Calculated results with some random noise added

Formula & Symmetry & System & Functional & Remark & Result \\
\hline
monoclinic hafnia & P2₁/c & Si-Ta pair (Si_Hf–Ta_Hf) & approximate HSE06 & - & pairing energy (neutral pair from neutral constituents, > 0 is attractive) 0.6 eV \\
4H-silicon carbide & - & Cl-P pair (Cl_C–P_Si) & approximate HSE06 & - & pairing energy (Cl_C[+] + P_Si[+] ⇌ (Cl_C–P_Si)[2+], > 0 is attractive) 0.72 eV \\
cubic yttria & Ia3̄ & Al-H pair (Al_Y–Hᵢ) & approximate HSE06 & - & pairing energy (neutral pair from neutral constituents, > 0 is attractive) 1.02 eV \\
bixbyite indium(III) oxide & - & Sn-H pair (Sn_In–Hᵢ) & approximate HSE06 & - & pairing energy (Sn_In[+] + Hᵢ[+] ⇌ (Sn_In–Hᵢ)[2+], > 0 is attractive) -0.52 eV \\
diamond cubic silicon & - & Ge-Fe pair (Ge_Si–Feᵢ) & approximate HSE06 & - & pairing energy (EF = Ev + Eg/2, > 0 is attractive) -0.1 eV \\
hexagonal lanthana & - & Hf-Sr pair (Hf_La–Sr_La) & approximate HSE06 & - & pairing energy (n-type limit, EF = Ec, > 0 is attractive) 0.18 eV \\
sinoite (disilicon dinitride oxide) & - & P-H pair (P_Si–Hᵢ) & approximate HSE06 & P_Si–H_i(+2) is lower with its parts further apart & pairing energy (P_Si[+] + Hᵢ[+] ⇌ (P_Si–Hᵢ)[2+], > 0 is attractive) -1.4 eV \\
wurtzite gallium nitride & P6₃mc & Cd-H pair (Cd_Ga–Hᵢ) & approximate HSE06 & - & pairing energy (EF = Ev + Eg/2, > 0 is attractive) 1.26 eV \\
zircon-type hafnium silicate & - & Si-Ti pair (Si_Hf–Ti_Hf) & approximate HSE06 & - & pairing energy (Si_Hf[+] + Ti_Hf[0] ⇌ (Si_Hf–Ti_Hf)[+], > 0 is attractive) 0.1 eV \\
zinc-blende cadmium telluride & - & As-Ga pair (As_Te–Ga_Cd) & approximate HSE06 & - & pairing energy (neutral pair from neutral constituents, > 0 is attractive) 2.96 eV \\
β-silicon nitride & - & O-O pair (Oᵢ–Oᵢ) & approximate HSE06 & O_i–O_i can rearrange into a lower defect & pairing energy (Oᵢ[0] + Oᵢ[0] ⇌ (Oᵢ–Oᵢ)[0], > 0 is attractive) 1.35 eV \\
IGZO & P2/m & Al-H pair (Al_Zn–Hᵢ), alloy with ordered site occupancy & approximate HSE06 & - & pairing energy (Al_Zn[+] + Hᵢ[+] ⇌ (Al_Zn–Hᵢ)[2+], > 0 is attractive) -0.51 eV \\
HfZrO4 & Pc & W on Hf's site next to Y on Hf's site, an ordered alloy & approximate HSE06 & some electrons of W_Hf–Y_Hf(-5) may be the host's own; W_Hf–Y_Hf(-5) may not be converged; some electrons of W_Hf(-4) may be the host's own & pairing energy (W_Hf[4-] + Y_Hf[-] ⇌ (W_Hf–Y_Hf)[5-], > 0 is attractive) -0.13 eV \\
calcium fluoride & Fm3̄m & O-F pair (O_F–Fᵢ) & approximate HSE06 & O_F–F_i(-2) is lower with its parts further apart & pairing energy (O_F[-] + Fᵢ[-] ⇌ (O_F–Fᵢ)[2-], > 0 is attractive) -0.71 eV \\
wurtzite ZnO & P63mc & In on Zn's site next to a vacancy of Zn & approximate HSE06 & - & pairing energy (EF = Ev + Eg/2, > 0 is attractive) 0.93 eV \\
beta-gallium(III) oxide & - & Si-Ti pair (Si_Ga–Ti_Ga) & approximate HSE06 & - & pairing energy (neutral pair from neutral constituents, > 0 is attractive) 0.09 eV \\